Estimates for ideal, clean interfaces

surrogate r2SCAN+rVV10 gives Fd-3m HfMo2(110) on Pm-3n V3Ge(110) a work of separation of 5.4 J/m2. surrogate r2SCAN+rVV10 gives P-62m Pt2Ge(10-10) on R-3c LaCuO3(01-12) a work of separation of 2.5 J/m2. surrogate r2SCAN+rVV10 gives the Li(110)/TaAs(103) interface a work of separation of 2 J/m2. surrogate r2SCAN+rVV10 gives the TmIn3(111)/Nb5B6(010) interface a work of separation of 3.2 J/m2. surrogate r2SCAN+rVV10 predicts that the Pb(111)/Ta2N(10-10) interface has a work of separation of 2.2 J/m2. surrogate r2SCAN+rVV10 predicts that the Co2B(110)/Y2C(0001) interface has a work of separation of 3.6 J/m2. surrogate r2SCAN+rVV10 predicts that the ZrAl3(101)/TiAlN2(001) [rock salt (100)] interface has a work of separation of 2.1 J/m2. surrogate r2SCAN+rVV10 gives Rh(111) on top of wurtzite-type BeO(11−20) (remark: this method failed a lab check: a work of adhesion's change between two substrates) a work of separation of 1.1 J/m2. surrogate r2SCAN+rVV10 predicts that the TiC(100)/Nb2C(201) interface has a work of separation of 3.8 J/m2. surrogate r2SCAN+rVV10 predicts that the CoSn(10-10)/Ti2InN(0001) interface has a work of separation of 4.4 J/m2. surrogate r2SCAN+rVV10 predicts that the HfSe3(10-1)/YPtSb(110) interface has a work of separation of 1.2 J/m2. surrogate r2SCAN+rVV10 gives the LuIr2(100)/CuAlTe2(001) interface (remark: this method failed a lab check: work of separation) a work of separation of 2.2 J/m2. surrogate r2SCAN+rVV10 predicts that the CuInTe2(110)/InS(010) interface has a work of separation of 0.6 J/m2. surrogate r2SCAN+rVV10 predicts that Fm-3m Cu(111) on Cmcm HfGe2(010) has a work of separation of 2.9 J/m2. surrogate r2SCAN+rVV10 predicts that Fd-3m YPt2(111) on I4/mmm Y2BiO2(001) has a work of separation of 3.1 J/m2. surrogate r2SCAN+rVV10 predicts that the LaRhO3(100)/trigonal Si3N4(10-10) interface has a work of separation of 3.5 J/m2. surrogate r2SCAN+rVV10 gives the cubic TaN(100)/Pd3S(111) interface a work of separation of 2.5 J/m2. surrogate r2SCAN+rVV10 predicts that the V3Ge(110)/Co2MnGe(110) interface has a work of separation of 5 J/m2. surrogate r2SCAN+rVV10 gives Fddd TiSi2(001) on C2/m NbAs2(001) a work of separation of 3.1 J/m2. surrogate r2SCAN+rVV10 gives Pnma Cr3C(011) on Ia-3 Gd2O3(110) (remark: this method failed a lab check: work of separation) a work of separation of 2.9 J/m2. surrogate r2SCAN+rVV10 gives Ni(001) on top of TaN-terminated TaN(11−21) (ε-TaN type) (remark: this method has passed no lab check, and failed one on pairs that react) a work of separation of 3.5 J/m2. surrogate r2SCAN+rVV10 gives the Ti(10-10)/HfSi2(010) interface a work of separation of 4.8 J/m2. surrogate r2SCAN+rVV10 predicts that the Os(0001)/MoSi2(001) interface has a work of separation of 4.4 J/m2. surrogate r2SCAN+rVV10 gives I4/mmm TiAl3(101) on P63/m Nb3Se4(10-10) a work of separation of 1.9 J/m2. surrogate r2SCAN+rVV10 gives the BeS(111)B/RbYS2(0001) interface a work of separation of 0.3 J/m2. surrogate r2SCAN+rVV10 predicts that the NbIr3(110)/LaSn3(110) interface has a work of separation of 3.7 J/m2. surrogate r2SCAN+rVV10 predicts that the Y4C5(100)/YGa2(11-20) interface has a work of separation of 1.5 J/m2. surrogate r2SCAN+rVV10 gives the TaNi2(112)/TaC(100) interface a work of separation of 4.3 J/m2. surrogate r2SCAN+rVV10 gives Pm-3n Nb3Sn(111) on Pm-3n Nb3Au(111) a work of separation of 4.5 J/m2. surrogate r2SCAN+rVV10 gives the NbRu(101)/Nb3Te(100) interface a work of separation of 3.9 J/m2. surrogate r2SCAN+rVV10 predicts that Pm-3m YZn(110) on Pnma LaLuO3(100) (remark: this method failed a lab check: work of separation) has a work of separation of 1.6 J/m2. surrogate r2SCAN+rVV10 predicts that Ru(0001) on top of tugarinovite-type WO2(111) (remark: this method has passed no lab check, and failed one on pairs that react) has a work of separation of 2.8 J/m2.